# A fitted model's guesses for known or invented materials (not first-principles results)

Formula, Space group, Method, Remark, Result
CsSr4YAs4, P21/m, ML-r²SCAN, -, predicted band gap 1.25 eV
amorphous Si65B18Al17 oxynitride with 68% N, -, ML-r²SCAN+rVV10, a learned potential made the glass, Young's modulus 187 GPa